Values estimated by a neural network for materials that may not exist

With ML-r²SCAN, we obtain for Ba7Sr5Ge3Pd3 in P4/mmm a formation energy of -0.5 eV atom⁻¹.
Calculations on Lu2GaFeCo12CuO23 in P3 with ML-r²SCAN+U yield a formation energy of -1.6 eV atom⁻¹.
Calculations on SrCF in C2/m with ML-r²SCAN yield a formation energy of -2.2 eV atom⁻¹.
Calculations on Sr8Y7Ni10 in I-4 with ML-r²SCAN yield a formation energy of -0.1 eV atom⁻¹.
With ML-r²SCAN, we obtain for CeTc4N2 in P42/mnm a formation energy of -0.6 eV atom⁻¹.
Calculations on SrCrZr2C5 in C2 with ML-r²SCAN yield a formation energy of -0.3 eV atom⁻¹.
Calculations on SrBi6Nb4O20 in P-1 with ML-r²SCAN yield a formation energy of -2.2 eV atom⁻¹.
With ML-r²SCAN, we obtain for BaCa3Ge2 in P21/m a formation energy of -0.7 eV atom⁻¹.
With ML-r²SCANh, we obtain for BaSi3Mo5As3SeS9 in P3 a formation energy of -0.9 eV atom⁻¹.
Calculations on BaHf3MgCuPd3 in I4mm with ML-r²SCAN yield a formation energy of -0.5 eV atom⁻¹.
With ML-r²SCAN, we obtain for Sn6SbP7 in R-3 a formation energy of 0.0 eV atom⁻¹.
With ML-r²SCAN+rVV10, we obtain for Si3Ag6Te6Se2S in P21 a formation energy of -0.2 eV atom⁻¹.
Calculations on Ca3La5In2Bi5O5 in Pm with ML-r²SCAN+rVV10 yield a formation energy of -2.2 eV atom⁻¹.
Calculations on C8H12N6O4 in P21/c with ML-r²SCAN+rVV10 yield a formation energy of -0.3 eV atom⁻¹.
With ML-r²SCAN+rVV10, we obtain for AgAuFeSe3 in P21/m a formation energy of -0.1 eV atom⁻¹.
With ML-r²SCAN, we obtain for CeMgIn in P-62m a formation energy of -0.5 eV atom⁻¹.